Predictions of a model fitted to DFT for materials that may not exist.

With ML-DFT-r2SCAN, we obtain for orthorhombic aluminum molybdate (remark: without LO-TO splitting) a highest zone-center phonon frequency of 1048 cm⁻¹.
Calculations on a neutral oxygen-site vacancy (V_O) in O₄SbSr₂ (I4/mmm, no. 139) (O-rich limit) with ML-DFT-r2SCAN yield a formation energy of 2.89 eV.
Calculations on Mg6(BrO3)(OH)7F4 (P21) with ML-r2SCAN+rVV10 yield a bulk modulus of 55 GPa.
Calculations on I₈PbSnSr₂ (P1, no. 1) with ML-r2SCAN+rVV10 yield a formation energy of -1.26 eV per atom.